amorphous Ta₅₉Co₁₇B₂₄; ML-r2SCAN meta-GGA (remark: a learned potential made the glass); formation energy per atom (E_form) -0.15 eV/atom
C₃₆H₃₈N₄O₂ [C2, #5], (100)-oriented surface; ML-r²SCAN+rVV10; ionisation energy 4.62 eV
Li₂CaS₂ [P3̄m1, #164]; ML-r²SCAN+rVV10; G-modulus 37.8 GPa
amorphous Ge₂₅Te₁₆Se₅₉; ML-r²SCAN+rVV10 (remark: a learned potential made the glass); formation energy per atom (E_form) -0.12 eV/atom
Rb3NaLi12S8 [P-6], (10-11) surface, from the bulk band edges; ML-r²SCAN+rVV10; ionisation energy 4.10 eV
Ra₂AuAs [Fm3̄m, #225], temperature: 300; ML-r²SCAN+rVV10; κ_L (avg., isotopically pure, 300 K, r2SCAN-BTE) 1.15 W m-1 K-1
HoCr₂Si₂ [I4/mmm, #139], neutral Ho-site vacancy (V_Ho), under holmium-rich conditions; ML-r2SCAN meta-GGA; E_f 4.50 eV
ScB₃ [Pm3̄m, #221], (210)-oriented surface; ML-r2SCAN meta-GGA; vacuum work function 3.75 eV
Ni₃P(110) on tetragonal ZrO₂(101); ML-r²SCAN+rVV10 with HSE06 band edges (remark: this method failed a lab check); n-SBH 1.94 eV
Sr₃MgW₂O₁₀ [P2₁, #4], single Mg ↔ W site swap, charge: 0; ML-r²SCAN+rVV10; formation energy of a close antisite pair 2.76 eV
Y2ZnSbAsN [R3m]; ML-r2SCAN meta-GGA; predicted electronic band gap 0.00 eV
MgY contact to SiGe(001); ML-r²SCAN with HSE06 band edges (remark: this method failed a lab check); n-SBH 0.30 eV
Ca6Mg3SbH15 [P2/c]; ML-HSE06 hybrid DFT; predicted electronic band gap 2.59 eV
CH₃O₃CrPb [P2₁/c, #14]; ML-HSE06 hybrid DFT; predicted electronic band gap 3.80 eV
CsMo₁₁B₂P₂(PO₄)₄ [Imm2, #44]; ML-HSE06 hybrid DFT; predicted electronic band gap 0.25 eV
SiGe₆As₂H₁₈F₄ [P2₁/c, #14]; ML-r2SCAN meta-GGA; ε_∞ (r2SCAN) 3.03
Nb₃AlB₈ [P6/mmm, #191]; ML-r2SCAN meta-GGA; bare plasma frequency ω_pl 5.65 eV
Fm-3m Rh(111) on P-62m SrP(10-10); ML-r²SCAN+rVV10 (remark: this method failed a lab check); work of separation 2.72 J/m^2
Y₃AlS₆ [Cmc2₁, #36]; ML-r2SCAN meta-GGA (remark: without LO-TO splitting); top zone-centre optical mode 462 1/cm
Ti₄BC₃ [P6₃/mmc, #194]; ML-r2SCAN meta-GGA; bare plasma frequency ω_pl 3.22 eV
MgTeO4 [Cmcm], (010) surface, from the bulk band edges; ML-r²SCAN+U; ionisation energy 8.80 eV
Sr₂PdFe [Fm3̄m, #225]; ML-r2SCAN meta-GGA; formation energy from the elements -0.03 eV/atom
La₂Ir₂Ge [C2/c, #15]; ML-r2SCAN meta-GGA; G-modulus 29.3 GPa
Mg₂HfO₄ [Cmc2₁, #36], O interstitial (Oᵢ); ML-r²SCAN with HSE06 band edges (remark: further charges may be stable); (0/-) defect level above the top of the valence band 2.49 eV